Q: What does ML-r²SCAN+rVV10 shifted to the HSE06 gap give for Ag(BF$_4$)$_2$ in C2/m, No. 12?
A: The E$_{onset}$ (direct absorption, α = 1/μm) is 2.95 eV.

Task: estimate the ML-r²SCAN+rVV10 shifted to the HSE06 gap result for Tl$_7$Fe$_4$S$_8$ in Cc, No. 9.
Answer: E$_{onset}$ (direct absorption, α = 1/μm) 1.74 eV

Task: estimate the ML-r²SCAN+rVV10 shifted to the HSE06 gap result for Sb$_2$CAsH$_3$F$_{14}$ in P2$_1$/m, No. 11.
Answer: E$_{onset}$ (direct absorption, α = 1/μm) 6.74 eV

Q: What does ML-r²SCAN shifted to the HSE06 gap give for Sr$_2$LaSbO$_6$ in P2$_1$/c, No. 14?
A: The E$_{onset}$ (direct absorption, α = 1/μm) is 6.08 eV.

Task: estimate the ML-r²SCAN+U shifted to the HSE06 gap result for Bi$_2$FeGaS$_6$ in Cm, No. 8.
Answer: E$_{onset}$ (direct absorption, α = 1/μm) 1.85 eV

Q: What does ML-r²SCAN+rVV10 shifted to the HSE06 gap give for monoclinic Rb3HBrF in P2_1/m?
A: The E$_{onset}$ (direct absorption, α = 1/μm) is 4.73 eV.

Task: estimate the ML-r²SCAN shifted to the HSE06 gap result for Ba$_2$CdGa$_2$O$_6$ in I4/mmm, No. 139.
Answer: E$_{onset}$ (direct absorption, α = 1/μm) 3.26 eV

Task: estimate the ML-r²SCAN+rVV10 shifted to the HSE06 gap result for LiMg4S4Cl in I4/mmm.
Answer: E$_{onset}$ (direct absorption, α = 1/μm) 4.81 eV

Task: estimate the ML-r²SCAN+U shifted to the HSE06 gap result for MgNiZrO$_4$ in P4$_1$22, No. 91.
Answer: E$_{onset}$ (direct absorption, α = 1/μm) 5.34 eV

Task: estimate the ML-r²SCAN+U shifted to the HSE06 gap result for TlCu$_3$O$_8$ in Pnma, No. 62.
Answer: E$_{onset}$ (direct absorption, α = 1/μm) 1.84 eV

Q: What does ML-r²SCAN+U shifted to the HSE06 gap give for HgVO(AsO$_4$) in P2$_1$/c, No. 14?
A: The E$_{onset}$ (direct absorption, α = 1/μm) is 3.33 eV.

Task: estimate the ML-r²SCAN shifted to the HSE06 gap result for Li$_3$AcY$_2$Se$_6$ in C222, No. 21.
Answer: E$_{onset}$ (direct absorption, α = 1/μm) 3.22 eV

Q: What does ML-r²SCAN+rVV10 shifted to the HSE06 gap give for EuMg3(BF4)8 in P1?
A: The E$_{onset}$ (direct absorption, α = 1/μm) is 5.71 eV.

Q: What does ML-r²SCAN+rVV10 shifted to the HSE06 gap give for Ga$_2$SeS$_2$ in I4$_1$md, No. 109?
A: The E$_{onset}$ (direct absorption, α = 1/μm) is 3.51 eV.

Q: What does ML-r²SCAN+rVV10 shifted to the HSE06 gap give for DyHSe$_2$ in R3m, No. 160?
A: The E$_{onset}$ (direct absorption, α = 1/μm) is 3.29 eV.

Task: estimate the ML-r²SCAN shifted to the HSE06 gap result for SrV$_2$O$_6$ in P-31m, No. 162.
Answer: E$_{onset}$ (direct absorption, α = 1/μm) 3.26 eV

Q: What does ML-r²SCAN+rVV10 shifted to the HSE06 gap give for ScCrS3 in Cmc21?
A: The E$_{onset}$ (direct absorption, α = 1/μm) is 2.05 eV.

Task: estimate the ML-r²SCAN shifted to the HSE06 gap result for Ba$_2$(Se$_2$O$_5$)(SeO$_3$) in P-1, No. 2.
Answer: E$_{onset}$ (direct absorption, α = 1/μm) 5.00 eV

Q: What does ML-r²SCAN+rVV10 shifted to the HSE06 gap give for Rb$_2$MoCl$_5$ in Pnma, No. 62?
A: The E$_{onset}$ (direct absorption, α = 1/μm) is 3.87 eV.

Q: What does ML-r²SCAN shifted to the HSE06 gap give for FrCs$_2$Ag$_5$F$_8$ in Fdd2, No. 43?
A: The E$_{onset}$ (direct absorption, α = 1/μm) is 3.42 eV.

Q: What does ML-r²SCAN shifted to the HSE06 gap give for Ba$_4$La$_2$MgNiO$_{12}$ in P-1, No. 2?
A: The E$_{onset}$ (direct absorption, α = 1/μm) is 2.22 eV.

Task: estimate the ML-r²SCAN+rVV10 shifted to the HSE06 gap result for Rb$_2$SrCd$_2$Te$_4$ in C2/m, No. 12.
Answer: E$_{onset}$ (direct absorption, α = 1/μm) 2.25 eV

Q: What does ML-r²SCAN shifted to the HSE06 gap+SOC give for K$_3$Bi$_2$InSe$_6$ in C2/m, No. 12?
A: The E$_{onset}$ (direct absorption, α = 1/μm) is 1.81 eV.

Q: What does ML-r²SCAN+rVV10 shifted to the HSE06 gap give for K$_2$LiBaBr$_5$ in Cmc2$_1$, No. 36?
A: The E$_{onset}$ (direct absorption, α = 1/μm) is 5.62 eV.

Q: What does ML-r²SCAN+rVV10 shifted to the HSE06 gap give for N$_6$H$_{13}$O$_3$As in P2$_1$/m, No. 11?
A: The E$_{onset}$ (direct absorption, α = 1/μm) is 6.32 eV.

Task: estimate the ML-r²SCAN+rVV10 shifted to the HSE06 gap result for BaErAgTe$_3$ in C2/m, No. 12.
Answer: E$_{onset}$ (direct absorption, α = 1/μm) 1.84 eV

Q: What does ML-r²SCAN+U shifted to the HSE06 gap give for MgNiP$_2$O$_7$ in P2$_1$, No. 4?
A: The E$_{onset}$ (direct absorption, α = 1/μm) is 5.71 eV.

Task: estimate the ML-r²SCAN shifted to the HSE06 gap+SOC result for AcGaH$_4$ in C2/c, No. 15.
Answer: E$_{onset}$ (direct absorption, α = 1/μm) 2.30 eV

Q: What does ML-r²SCAN+U shifted to the HSE06 gap give for Ca$_2$NbMoO$_6$ in P2$_1$/c, No. 14?
A: The E$_{onset}$ (direct absorption, α = 1/μm) is 2.30 eV.

Q: What does ML-r²SCAN+rVV10 shifted to the HSE06 gap give for KAg$_3$HfPo$_4$ in P-43m, No. 215?
A: The E$_{onset}$ (direct absorption, α = 1/μm) is 1.98 eV.

Q: What does ML-r²SCAN+rVV10 shifted to the HSE06 gap give for Cd3ZnS4 in P-43m?
A: The E$_{onset}$ (direct absorption, α = 1/μm) is 2.37 eV.

Q: What does ML-r²SCAN+rVV10 shifted to the HSE06 gap give for LuSbCl$_6$ in C2, No. 5?
A: The E$_{onset}$ (direct absorption, α = 1/μm) is 4.54 eV.